Machine-learning estimates, not calculations

* R-3m Ti5Al2C3(0001) on Fm-3m Au(110): ML-r2SCAN+rVV10 work of separation W_sep 4 J/m^2
* tetragonal niobium phosphide (001)/rhombohedral HgIn(01-12): ML-r2SCAN+rVV10 work of separation W_sep 2.6 J/m^2
* L21 Co2FeAl(110)/tetragonal Ir3Si(110): ML-r2SCAN+rVV10 work of separation W_sep 4.9 J/m^2
* tetragonal molybdenum disilicide (001)/tetragonal gold(I) iodide (001): ML-r2SCAN+rVV10 (remark: this method failed a lab check: work of separation) work of separation W_sep 0.7 J/m^2
* cubic Ta3Al2C(110)/bcc niobium(110): ML-r2SCAN+rVV10 work of separation W_sep 4 J/m^2
* hexagonal tungsten diboride (10-12)/cubic YPt3(100): ML-r2SCAN+rVV10 work of separation W_sep 4.6 J/m^2
* R-3 La4Ti3O12(0001) on R-3c Al2O3(0001): ML-r2SCAN+rVV10 work of separation W_sep 2.2 J/m^2
* tetragonal tungsten trioxide (001)/tetragonal Ba2OTe(001): ML-r2SCAN+rVV10 work of separation W_sep 0.4 J/m^2
* Pm-3m YAg(110) on Fd-3m Ge(110): ML-r2SCAN+rVV10 (remark: this method failed a lab check: work of separation) work of separation W_sep 2.4 J/m^2
* rhombohedral PdCoO2(01-15)/tetragonal AlGaAs2(100) [zincblende (110)]: ML-r2SCAN+rVV10 (remark: this method failed a lab check: work of separation) work of separation W_sep 2 J/m^2
* trigonal titanium diselenide (0001)/orthorhombic germanium difluoride (100): ML-r2SCAN+rVV10 (remark: this method failed a lab check: work of separation) work of separation W_sep 0.2 J/m^2
* P63/mcm Ti5Si3(10-11) on Cmcm YGe3(010): ML-r2SCAN+rVV10 work of separation W_sep 3.4 J/m^2
* CuZn(110) on Y-ended YB2(0001) (aluminium diboride structure): ML-r2SCAN+rVV10 (remark: this method has passed no lab check, and failed one on pairs that react) work of separation W_sep 2.6 J/m^2
* trigonal silicon ditelluride (0001)/orthorhombic silver copper sulfide (001): ML-r2SCAN+rVV10 (remark: this method failed a lab check: work of separation) work of separation W_sep 0.8 J/m^2
* Fm-3m ZrN(100) on Fd-3m Ge(110): ML-r2SCAN+rVV10 (remark: this method failed a lab check: work of separation) work of separation W_sep 1.9 J/m^2
* cubic iridium(110)/tetragonal iron(II) fluoride (001): ML-r2SCAN+rVV10 (remark: this method failed a lab check: work of separation) work of separation W_sep 1.6 J/m^2
* 6H silicon carbide (0001)B/trigonal zirconium disulfide (0001): ML-r2SCAN+rVV10 work of separation W_sep 0.7 J/m^2
* molybdenum(110) bonded to hafnium disilicide (111): ML-r2SCAN+rVV10 (remark: this method has passed no lab check, and failed one on pairs that react) work of separation W_sep 4.3 J/m^2
* cubic lanthanum(100)/monoclinic molybdenum dioxide (100): ML-r2SCAN+rVV10 work of separation W_sep 3 J/m^2
* α-Ti3SiC2(0001)/cubic vanadium dihydride (110): ML-r2SCAN+rVV10 work of separation W_sep 3.6 J/m^2
* tetragonal MnIr(112)/rhombohedral thallium antimony telluride (11-20): ML-r2SCAN+rVV10 (remark: this method failed a lab check: work of separation) work of separation W_sep 2 J/m^2
* hexagonal Zr3Al3C5(0001)/hexagonal tungsten diselenide (0001): ML-r2SCAN+rVV10 (remark: this method failed a lab check: work of separation) work of separation W_sep 1.3 J/m^2
* Fm-3m LaH2(111) on P-3m1 Mg3Sb2(10-11): ML-r2SCAN+rVV10 (remark: this method failed a lab check: work of separation) work of separation W_sep 1.1 J/m^2
* hexagonal tungsten mononitride (10-10)/cubic ruthenium aluminide (100): ML-r2SCAN+rVV10 work of separation W_sep 4.9 J/m^2